Estimates, from a fitted model

Columns: ML-estimated relative permittivity; ML-estimated highest phonon frequency [cm⁻¹]; ML-estimated melting point [kelvin]; ML-estimated formation enthalpy [eV/atom]; ML-estimated mean atomic volume [Å³]
LiTaZnO₄ = 15 805 1591 -2.6 11.07
Ba3CaNb2S9 = 35 450 1552 -1.8 25.2
InSBr = 11 331 944 -0.9 27.1
ZnIn₃I₂Br₉ = 6.6 258 550 -1.0 35.1
Ti₃Bi₂O₉ = 90 861 1532 -2.6 12.41
Ca₀.₉₈Y₀.₀₂Co₀.₉₂Al₀.₁₆Si₁.₉₂O₆ (C2/c) = 8 1051 1675 -3.0 11.10
SrZr(GeO3)3 = 10 911 1786 -2.6 14.39
Sr₂CaSi₂O₇ = 9 1006 1929 -3.4 14.13
Ga₂Ag₅P₃O₁₃ = 9 1153 1066 -1.8 12.67
PbTi0.62Sn0.38O3 = 653 738 1444 -2.2 13.15
RbMnCl3 = 7.3 264 893 -1.9 26.5
Ba₂TbNb₀.₉₈Ga₀.₀₂Ce₀.₀₁₈O₆.₀₄ = 40 803 2587 -3.4 15.15
NaFeAs2H2O8 = 9 1737 895 -1.5 11.30
TbTi₂FeO₇ = 32 786 1791 -3.1 11.28
Ca₂HoNb₀.₉₉Ta₀.₀₁Ce₀.₀₁₈O₆.₀₃₆ = 27 773 2504 -3.4 13.04
AgTa₀.₄₅Nb₀.₅₅O₃ (Pbcm) = 400 810 1581 -2.1 12.19